Surrogate-model predictions

Crystal	System	Functional	Remark	(0/-) charge transition level above the VBM [eV]
monoclinic HfO2	substitutional Zr on the Hf site paired with substitutional Nb on the Hf site	estimated HSE06	shallow levels aren't counted	4.5
4H-SiC	substitutional Sn on the C site paired with substitutional Pd on the C site	estimated HSE06	shallow levels aren't counted	2.04